Machine-learning estimates, not calculations

{"formula": "3C-carborundum", "sg": "F-43m, cubic", "case": "V_{Si}-mediated N_{Si} diffusion, charge state +1", "xc": "ML-r2SCAN", "migration barrier [eV]": 6.79}
{"formula": "cubic scandium sesquioxide", "case": "N atom occupying an O lattice site adjacent to a Na atom occupying a Sc lattice site", "xc": "ML-predicted HSE06", "remark": "shallow levels aren't counted", "(-/0) defect level above the top of the valence band [eV]": 2.57}
{"formula": "HfZrO4 (hafnium zirconate)", "sg": "Pc, monoclinic", "case": "Si–B complex (Si_{Zr}–B_{Zr}), ordered mixed crystal", "xc": "ML-HSE06", "remark": "shallow levels aren't counted", "(-/0) defect level above the top of the valence band [eV]": 1.19}
{"formula": "wurtzite gallium mononitride", "sg": "P63mc, hexagonal", "case": "Cu–Ba complex (Cu_{i}–Ba_{Ga})", "xc": "surrogate HSE06", "E_bind for neutral defects (energy released on pairing) [eV]": 3.1}
{"formula": "corundum aluminum(III) oxide", "sg": "R-3c, rhombohedral", "case": "Zr diffusing interstitially, charge state 0", "xc": "ML-estimated r2SCAN", "migration barrier [eV]": 2.27}
{"formula": "zinc-blende gallium(III) antimonide", "sg": "F-43m, cubic", "case": "V_{Ga}-mediated Ti_{Ga} diffusion, charge state -1", "xc": "ML-predicted r2SCAN", "migration barrier [eV]": 1.77}
{"formula": "β-Ga2O3", "sg": "C2/m", "case": "Hf on Ga's site next to Re on Ga's site", "xc": "surrogate HSE06", "remark": "shallow levels aren't counted", "(2+/3+) defect level above the top of the valence band [eV]": 2.13}
{"formula": "m-zirconium(IV) oxide", "case": "Ge–C complex (Ge_{Zr}–C_{Zr})", "xc": "surrogate HSE06", "remark": "shallow levels aren't counted", "(0/+) defect level above the top of the valence band [eV]": 0.9}
{"formula": "monoclinic hafnium(IV) oxide", "case": "K–Si complex (K_{i}–Si_{Hf})", "xc": "estimated HSE06", "E_bind for Si_{Hf}^{-} + K_{i}^{+} ⇌ (Si_{Hf}-K_{i})^{0} (energy released on pairing) [eV]": 1.07}
{"formula": "C-type yttrium sesquioxide", "case": "I–Ga complex (I_{O}–Ga_{Y})", "xc": "surrogate HSE06", "remark": "shallow levels aren't counted", "(3-/-) defect level above the top of the valence band [eV]": 5.45}
{"formula": "rock-salt magnesium monoxide", "sg": "Fm-3m, cubic", "case": "Ba diffusing interstitially, charge state +2", "xc": "estimated r2SCAN", "migration barrier [eV]": 2.7}
{"formula": "quartz (silicon(IV) oxide)", "sg": "P3221, trigonal", "case": "O–Mg complex (O_{i}–Mg_{Si})", "xc": "ML-estimated HSE06", "E_bind for Mg_{Si}^{2-} + O_{i}^{0} ⇌ (Mg_{Si}-O_{i})^{2-} (energy released on pairing) [eV]": 0.6}
{"formula": "CaF2 (calcium difluoride)", "sg": "Fm-3m, cubic", "case": "P–C complex (P_{F}–C_{F})", "xc": "ML-HSE06", "E_bind for EF at midgap (energy released on pairing) [eV]": 5.1}
{"formula": "diamond-cubic carbon", "sg": "Fd-3m, cubic", "case": "V_{C}-mediated Ba_{C} diffusion, charge state +2", "xc": "estimated HSE06", "migration barrier [eV]": 9.06}
{"formula": "bixbyite diindium trioxide", "sg": "Ia-3, cubic", "case": "O–C complex (O_{i}–C_{In})", "xc": "ML-estimated HSE06", "E_bind for neutral defects (energy released on pairing) [eV]": 1.48}
{"formula": "ZrN", "sg": "Fm-3m", "case": "Ge migration by the vacancy mechanism, rock-salt, on Zr's site, paired with a vacancy of Zr", "xc": "ML-predicted r2SCAN", "migration barrier [eV]": 3.14}
{"formula": "wurtzite beryllium monoxide", "sg": "P63mc, hexagonal", "case": "Mo–Lu complex (Mo_{Be}–Lu_{Be})", "xc": "ML-HSE06", "remark": "shallow levels aren't counted", "(3-/2-) defect level above the top of the valence band [eV]": 9.16}
{"formula": "diamond-cubic germanium", "sg": "Fd-3m, cubic", "case": "P–F complex (P_{Ge}–F_{Ge})", "xc": "ML-predicted HSE06", "E_bind for F_{Ge}^{+} + P_{Ge}^{+} ⇌ (F_{Ge}-P_{Ge})^{2+} (energy released on pairing) [eV]": 0.77}
{"formula": "zircon (ZrSiO4)", "case": "pair made of vanadium in an interstitial position and substitutional B on the Si site", "xc": "surrogate HSE06", "E_bind for neutral defects (energy released on pairing) [eV]": 5.11}
{"formula": "wurtzite zinc monoxide", "sg": "P63mc, hexagonal", "case": "Ti–Br complex (Ti_{Zn}–Br_{O})", "xc": "estimated HSE06", "E_bind for neutral defects (energy released on pairing) [eV]": -0.51}
{"formula": "hexagonal lanthanum sesquioxide", "case": "Y–Fe complex (Y_{La}–Fe_{La})", "xc": "estimated HSE06", "E_bind for Fe_{La}^{3-} + Y_{La}^{0} ⇌ (Fe_{La}-Y_{La})^{3-} (energy released on pairing) [eV]": 0.17}
{"formula": "zinc-blende CdTe", "sg": "F-43m", "case": "Br on Te's site next to interstitial Na", "xc": "ML-HSE06", "E_bind for EF at midgap (energy released on pairing) [eV]": -0.24}
{"formula": "wurtzite aluminium nitride", "case": "Be–Sr complex (Be_{i}–Sr_{Al})", "xc": "ML-HSE06", "E_bind for EF at the CBM (energy released on pairing) [eV]": 0.43}
{"formula": "diamond cubic elemental silicon", "case": "pair made of vanadium in an interstitial position and a substitutional Y impurity", "xc": "ML-HSE06", "E_bind for Y_{Si}^{-} + vanadium_{i}^{+} ⇌ (Y_{Si}-vanadium_{i})^{0} (energy released on pairing) [eV]": 1.02}
{"formula": "cubic boron nitride", "case": "Cl–Y complex (Cl_{i}–Y_{B})", "xc": "surrogate HSE06", "remark": "shallow levels aren't counted", "(0/+) defect level above the top of the valence band [eV]": 3.68}
{"formula": "rutile germanium(IV) oxide", "case": "Si–Fe complex (Si_{Ge}–Fe_{Ge})", "xc": "surrogate HSE06", "E_bind for Fe_{Ge}^{2+} + Si_{Ge}^{0} ⇌ (Fe_{Ge}-Si_{Ge})^{2+} (energy released on pairing) [eV]": 0.16}
{"formula": "tetragonal strontium titanium trioxide", "sg": "I4/mcm, tetragonal", "case": "Se diffusing interstitially, charge state -2", "xc": "estimated r2SCAN", "migration barrier [eV]": 1.53}
{"formula": "zinc-blende aluminium arsenide", "sg": "F-43m, cubic", "case": "V_{As}-mediated Cl_{As} diffusion, charge state -1", "xc": "ML-r2SCAN", "migration barrier [eV]": 2.78}
{"formula": "zinc-blende indium monophosphide", "case": "Cr–Ti complex (Cr_{i}–Ti_{In})", "xc": "surrogate HSE06", "E_bind for Ti_{In}^{0} + Cr_{i}^{0} ⇌ (Ti_{In}-Cr_{i})^{0} (energy released on pairing) [eV]": 0.43}
{"formula": "anatase titanium(IV) oxide", "sg": "I41/amd, tetragonal", "case": "Cu–C complex (Cu_{i}–C_{O})", "xc": "ML-predicted HSE06", "remark": "shallow levels aren't counted", "(5+/7+) defect level above the top of the valence band [eV]": 2.34}
{"formula": "zinc-blende ZnSe", "sg": "F-43m, cubic", "case": "Ga diffusing interstitially, charge state +1", "xc": "ML-estimated r2SCAN", "migration barrier [eV]": 0.97}
{"formula": "zinc-blende gallium monophosphide", "sg": "F-43m, cubic", "case": "vanadium diffusing interstitially, charge state +1", "xc": "ML-predicted r2SCAN", "migration barrier [eV]": 1.07}